Properties predicted by machine learning for known or invented materials (not first-principles results)

Within ML-r2SCAN+D3, amorphous Si₁₈Te₁₇S₆₅ (at.%) (remark: a learned potential made the glass) is found to have a predicted gap without tail states of 1.8 eV.
Within ML-HSE, Zn₄BH₂ in R3̄m, rhombohedral is found to have a predicted band gap of 0.0 eV.
Within ML-r²SCAN, KMn₄FeB₃As₃ in F4̄3m, cubic is found to have a bulk modulus of 69 GPa.
Fr₅CsSrScIBr₁₀ in P1̄, triclinic was studied in ML-r2SCAN+rVV10, where its formation energy equals -2.0 eV per atom.